# Neural-network predictions

ML-RPBE run on RaNi2BiSb in P4/nmm, (102) surface finished: adsorption energy of S by RPBE = -1.3 eV
ML-DFT (r2SCAN) run on OsB2/AlN(10-10) finished: interface energy = 2.5 J/m²
ML-DFT (r2SCAN) run on interface between crystalline AlN and a-ZrO2 (remark: a learned potential made the glass) finished: unrelaxed work of separation = 3.1 J/m²
ML-r2SCAN+rVV10 run on Sn9P12Ru4Au3 in P21/m, (10-1) surface finished: surface energy = 1.1 J/m2
ML-r2SCAN with hybrid band edges run on 4H-SiC–a-Al0.7La0.3O1.5 interface (remark: a learned potential made the glass; this method failed a lab check) finished: electron barrier = 1.0 eV
ML-HSE06 + spin-orbit coupling run on interface of In0.125Al0.6875Ga0.1875As with GaAsSb (Sb content 6.25%), pseudomorphic on Al0.625Ga0.375As(001) (remark: this method failed a lab check) finished: electron barrier from the first layer into the second = -0.3 eV
ML-DFT (r2SCAN) run on chromium tin carbide (Cr47SnC48) in P-62m, no. 189 finished: formation energy = 0.1 eV/atom
ML-r2SCAN+rVV10 run on amorphous Ge42Se18Te29S11 (remark: a learned potential made the glass) finished: formation energy = -0.1 eV/atom
ML-r2SCAN with hybrid band edges run on InAs–a-TiO1.22N0.52 interface (remark: a learned potential made the glass; this method failed a lab check) finished: electron barrier = 1.5 eV
ML-r2SCAN+rVV10 run on Pm-3m TmAu(110) on P4/mmm MnPt(001) (remark: this method failed a lab check) finished: work of separation = 3.6 J/m²
ML-r2SCAN+rVV10 run on Hf0.98Te0.02O2 glass (remark: a learned potential made the glass) finished: density = 9.4 g/cm³
ML-r2SCAN+U run on intermetallic Cu2MgRh4 in Fd-3m, no. 227 finished: plasma frequency = 4.4 eV